Estimated by a model fitted to DFT

Within ML-r2SCAN+rVV10, I4/m Hf5Te4(110) on Fm-3m K2Se(110) (remark: this method failed a lab check: work of separation) is found to have a work of separation of 0.7 J/m².